ML estimates for known or invented materials (not calculations)

compound & space group & system & functional & remark & result \\
\hline
LiGaSnSe4 & I-4 & interstitial Li, in the growth that favours it most & ML-r2SCAN+rVV10 with HSE06 band edges & further charges may be stable & E_form (EF at midgap) 0.2 eV \\
K2CaH4 & I4/mmm & - & ML-r²SCAN & - & electron effective mass m* 0.8 mₑ \\
YN & P-43m & C on N's site & ML-HSE & further charges may be stable & ε(0/1+) − Ev 0.7 eV \\
Sn2SeS3 & P-6m2 & S and Se on each other's sites, charge: 0 & ML-r2SCAN+rVV10 & - & antisite pair formation energy (nearby sites) 0.0 eV \\
C17H21N & No. 2 & - & ML-HSE & - & predicted energy gap 4.1 eV \\
Al0.125Ga0.875N/In0.375Ga0.625N on GaN(0001) & - & - & ML-HSE06 + SOC & this method failed a lab check & CBO (In0.375Ga0.625N − Al0.125Ga0.875N) -1.1 eV \\
GaAs (100) (F-43m)/CdO (100) (Fm-3m) interface & - & - & ML-r2SCAN+rVV10 with HSE06 band edges & - & VBO (GaAs − CdO) 1.8 eV \\
Si (001)–La2Sb interface, with interfacial Li & - & - & ML-r2SCAN with HSE06 band edges & this method failed a lab check & electron Schottky barrier 0.2 eV \\
BaCoTi2O6 & No. 160 & - & ML-HSE06, on the structure from r2SCANh & - & high-frequency dielectric constant (HSE06) 5.0 \\
B0.73N0.27 glass (2.795 g/cc) & - & - & ML-r2SCAN+rVV10 & a learned potential made the glass & energy of formation ΔEf -0.3 eV atom⁻¹ \\
Ti & No. 194 & dilute-limit Se incorporation & ML-r²SCAN & - & solution energy relative to the elemental solute -1.1 eV \\
Be (0001) deposited on ZrO2 (100) (polar orthorhombic hafnia structure) & - & - & ML-r2SCAN+rVV10 & this method failed a lab check & W_sep 1.3 J m-2 \\
SnS monolayer contacted by HfN (100) & - & - & ML-r2SCAN+rVV10 with HSE06 band edges & this method failed a lab check & electron Schottky barrier 0.5 eV \\
Sc2(CN2)3 & P63/mcm & - & ML-r²SCAN & - & predicted energy gap 3.0 eV \\
Mg9Ta8Fe6Ge5 & No. 227 & - & ML-r²SCAN & - & average linear thermal expansivity at T = 300 K 10 ppm/K \\
InAs0.5P0.3125Sb0.1875/In0.8125Al0.1875As0.9375P0.0625 heterojunction, coherently strained to (001)-oriented InP & - & - & ML-HSE06 + SOC & this method failed a lab check & VBO (InAs0.5P0.3125Sb0.1875 − In0.8125Al0.1875As0.9375P0.0625) 0.3 eV \\